Machine-learning estimates, not calculations

* P6_3/mmc Ru(0001) with a Pbam Y4C5(100) overlayer: ML-predicted r2SCAN+rVV10 interfacial work of separation 2.34 J m⁻²
* I-42d CuGaSe2(110) with a Fm-3m Fe3Al(110) overlayer: ML-predicted r2SCAN+rVV10 (remark: this method failed a lab check: work of separation) interfacial work of separation 2 J m⁻²
* P4/nmm TaMoN(001) with a Pm-3n Cr3Si(110) overlayer: ML-predicted r2SCAN+rVV10 interfacial work of separation 3.28 J m⁻²
* F-43m ErNiSb(110) with an I-42d AgInSe2(101) overlayer: ML-predicted r2SCAN+rVV10 interfacial work of separation 1.34 J m⁻²
* Pnma SrY2O4(001) on Fd-3m Ge(111): ML-predicted r2SCAN+rVV10 interfacial work of separation 1.37 J m⁻²
* Pnma P2O5(100) with a Fm-3m RbBr(100) overlayer: ML-predicted r2SCAN+rVV10 interfacial work of separation 0.16 J m⁻²
* R-3m Ca2PI(10-14) with an Imm2 Cu2SnTe3(010) overlayer: ML-predicted r2SCAN+rVV10 (remark: this method failed a lab check: work of separation) interfacial work of separation 0.65 J m⁻²
* Fm-3m Co2FeSi(100) with a P4/mmm FePt(001) overlayer: ML-predicted r2SCAN+rVV10 interfacial work of separation 7.25 J m⁻²